Please note that all values here are machine-learned estimates of the indicated method's results, not actual calculations or measurements. Some random noise has been added.

The ML-estimated HSE06 hybrid DFT data give the E<sub>bind</sub> (energy cost of separating the pair) for neutral defects for the Ag<sub>i</sub>-Cr<sub>Ga</sub> associate in indium gallium zinc oxide (P2/m, an ordered alloy) as 0.25 eV.
Next is a single In atom replacing Si at the boundary between Si(100) and a film of a-Zr$_{0.7}$La$_{0.3}$O$_{1.85}$ (remark: an idealized interface; a learned potential made the glass), where ML-estimated r2SCAN meta-GGA puts the segregation energy (dopant energy at the best interface site minus that inside the semiconductor) at about -0.7 eV.
Applied to the K(110)/TiC(110) stack with 3.4 atoms/nm² of H between the layers (remark: not checked against measurements), ML-estimated r2SCAN meta-GGA gives the interfacial work of separation (both surfaces relaxed, impurity retained by the one that binds it more strongly) as about 0.7 J m-2.
Density functional theory with ML-estimated r2SCAN meta-GGA puts the bulk-to-interface segregation energy for a single N interstitial where RhGe meets Ge(100) (remark: an idealized interface) at -2.3 eV.
The predicted binding energy (positive if they attract) (between neutral defects) for Pd on Ge's site next to Sn on Si's site in zinc-blende SiGe (F-43m, an ordered alloy), using ML-estimated HSE06 hybrid DFT, is about 0.14 eV.
With exchange and correlation described by ML-estimated HSE06 hybrid DFT, the E$_{bind}$ (energy cost of separating the pair) for neutral pair from neutral constituents for Fe in an interstitial position neighboring Ge-site Br (Fe$_{\mathrm{i}}$–Br$_{\mathrm{Ge}}$) in zinc-blende Si$_{0.5}$Ge$_{0.5}$ (chemically ordered alloy) is 1.88 eV.
For the complex formed by a C dopant on a Zn site and a Nb interstitial in wurtzite zinc monoxide (P63mc), the binding energy (positive if they attract) (between neutral defects) expected from ML-estimated HSE06 hybrid DFT is about 4.31 eV.
Here the film-substrate work of separation (including relaxation, with the impurity remaining on the surface where it is more stable) for Au(111) on RuO$_2$(101) with 0.31 ML of Cl trapped beneath the film (remark: not checked against measurements) is given by ML-estimated r2SCAN meta-GGA as 0.4 J m-2.
For the relaxed work of separation (impurity left on the energetically preferred surface) of the Rh(111)-on-ZrSiO$_4$(100) interface carrying a sheet density of 5.1e14 N atoms per cm² (remark: not checked against measurements), ML-estimated r2SCAN meta-GGA yields 0.40 J m-2.
For a layer of Au(001) on a substrate of NaCl(110) with H at 9.1 atoms per nm² sandwiched between them (remark: this method failed a lab check: a work of adhesion's change between two substrates), the relaxed separation work (lower of the values for leaving the impurity on the film or on the substrate) expected from ML-estimated r²SCAN+rVV10 is 0.4 J m-2.
For a film of Re(0001) on MoO$_2$($\bar{1}$01) with N at a coverage of 0.23 ML at the interface (remark: this method has passed no lab check, and failed one on pairs that react), the work of separation after relaxation expected from ML-estimated r²SCAN+rVV10 is about 2.2 J m-2.
Method: ML-estimated HSE06 hybrid DFT; property: binding energy E<sub>b</sub> (neutral defects, energy cost of separating the pair); structure: Ba on Si's site next to Mo on Si's site in diamond cubic Si (Fd-3m); value: 2.7 eV.
